Estimates for ideal, clean interfaces

crystal & theory & remark & work of separation [J m⁻²] \\
\hline
C15 ZrW$_{2}$ (110) on top of rhombohedral LaCuO$_{3}$ (11-20) & surrogate r2SCAN+rVV10 & - & 6 \\
orthorhombic PtGe (001) on top of cubic GaP (100) & surrogate r2SCAN+rVV10 & this method failed a lab check: work of separation & 1.5 \\
rhombohedral SnSb$_{2}$Te$_{4}$ (0001) on top of tetragonal ZrO$_{2}$ (101) & surrogate r2SCAN+rVV10 & - & 0.33 \\
I4/mmm NbGa3(101) on Fm-3m TmN(100) & surrogate r2SCAN+rVV10 & this method failed a lab check: work of separation & 1.7 \\
orthorhombic ScSi (111) on top of monoclinic Ta$_{2}$Te$_{3}$ (20-1) & surrogate r2SCAN+rVV10 & - & 0.78 \\
cubic YB$_{6}$ (111) on top of spinel Mg$_{2}$GeO$_{4}$ (111) & surrogate r2SCAN+rVV10 & this method failed a lab check: work of separation & 2.16 \\
bcc Ta (110) on top of hexagonal Zn (0001) & surrogate r2SCAN+rVV10 & - & 3.13 \\
rhombohedral PdCoO$_{2}$ (0001) on top of cubic HoTl (110) & surrogate r2SCAN+rVV10 & - & 4.71 \\
tetragonal MnIr (112) on top of SiC (110) (F-43m) & surrogate r2SCAN+rVV10 & this method failed a lab check: work of separation & 3.4 \\
tetragonal CoPt (001) on top of orthorhombic Nb$_{2}$C (100) & surrogate r2SCAN+rVV10 & - & 3.77 \\
orthorhombic AlTaO$_{4}$ (010) on top of layered antiperovskite Na$_{4}$OI$_{2}$ (001) & surrogate r2SCAN+rVV10 & - & 0.58 \\
tetragonal Pd$_{4}$S (001) on top of tetragonal Zr$_{3}$Te (100) & surrogate r2SCAN+rVV10 & - & 4.1 \\
Mg(0001) on La-ended La2SiO5(010) (X1 oxyorthosilicate structure) & surrogate r2SCAN+rVV10 & this method failed a lab check: a work of adhesion's change between two substrates & 0.85 \\
P63/mmc BN(0001) on F-43m AlP(111)A & surrogate r2SCAN+rVV10 & - & 0.36 \\
C15 NdMg$_{2}$ (111) on top of hexagonal V$_{2}$AlC (0001) & surrogate r2SCAN+rVV10 & - & 3.04 \\
tetragonal Pd$_{4}$S (001) on top of body-centered tetragonal In (001) & surrogate r2SCAN+rVV10 & - & 3.22 \\
P63/mmc Hf(0001) on Pn-3m SiC2N4(111) & surrogate r2SCAN+rVV10 & this method failed a lab check: work of separation & 2.59 \\
orthorhombic PdSi (101) on top of monoclinic TaAs$_{2}$ (20-1) & surrogate r2SCAN+rVV10 & - & 1.81 \\
fcc Au (111) on top of tetragonal SrAu$_{2}$O$_{4}$ (110) & surrogate r2SCAN+rVV10 & this method failed a lab check: work of separation & 1.47 \\
trigonal Ta$_{2}$C (01-11) on top of tetragonal Mo$_{5}$Ge$_{3}$ (110) & surrogate r2SCAN+rVV10 & - & 3.82 \\
orthorhombic Ca$_{3}$GeO (011) on top of trigonal La$_{2}$O$_{3}$ (0001) & surrogate r2SCAN+rVV10 & - & 1.65 \\
cubic YB$_{12}$ (111) on top of trigonal Ti$_{6}$O (0001) & surrogate r2SCAN+rVV10 & - & 8.65 \\
hexagonal BaAg$_{5}$ (11-21) on top of orthorhombic Si$_{2}$N$_{2}$O (110) & surrogate r2SCAN+rVV10 & this method failed a lab check: work of separation & 1.75 \\
cubic BaTe (100) on top of rhombohedral CaCN$_{2}$ (01-12) & surrogate r2SCAN+rVV10 & - & 0.44 \\